RuPb2 (space group Pnnm) | ML-r2SCAN meta-GGA | interband ε_2 at 1.25 eV: 26.0
TiV3Zn (space group No. 8) | ML-r2SCAN meta-GGA | interband ε_2 at 1.25 eV: 37.1
PuMgPd6 (space group P4/mmm) | ML-r2SCAN meta-GGA | interband ε_2 at 1.25 eV: 24.8
SrCoNi2Ag4 (space group No. 166) | ML-r2SCAN meta-GGA | interband ε_2 at 1.25 eV: 26.3